{"compound": "monoclinic aluminum vanadium oxide AlV₃O₉", "space_group": "C2/c", "system": "Mo on the vanadium site", "method": "ML-DD-RSH-CAM", "remark": "further charges may be stable", "transition level above valence band (+1/0) [eV]": 3.83}
{"compound": "tetragonal Zn₂OS", "space_group": "I4̄2d", "system": "I on the S site", "method": "ML-r2SCAN with HSE06 band edges", "remark": "further charges may be stable", "transition level above valence band (+1/0) [eV]": 2.61}
{"compound": "monoclinic magnesium tungsten oxide MgWO₄", "space_group": "P2/c", "system": "H interstitial", "method": "ML-r2SCAN with HSE06 band edges", "remark": "further charges may be stable", "transition level above valence band (+1/0) [eV]": 3.98}
{"compound": "zinc-blende MgO", "system": "Cl on the O site", "method": "ML-HSE", "remark": "further charges may be stable", "transition level above valence band (+1/0) [eV]": 5.36}
{"compound": "LaOF", "space_group": "R-3m", "system": "Y on La's site", "method": "ML-HSE", "remark": "further charges may be stable", "transition level above valence band (+1/0) [eV]": 0.72}
{"compound": "tetragonal potassium magnesium hydride K₂MgH₄", "space_group": "I4/mmm", "system": "Sc on the Mg site", "method": "ML-r2SCAN with HSE06 band edges", "remark": "further charges may be stable", "transition level above valence band (+1/0) [eV]": 3.00}
{"compound": "CaO2", "space_group": "C2/c", "system": "S on O's site", "method": "ML-HSE", "remark": "further charges may be stable", "transition level above valence band (+1/0) [eV]": 1.16}
{"compound": "tetragonal PrBi₂O₄I", "space_group": "P4/mmm", "system": "Co on the I site", "method": "ML-r2SCAN with HSE06 band edges", "remark": "further charges may be stable; 4f levels left out", "transition level above valence band (+1/0) [eV]": 1.42}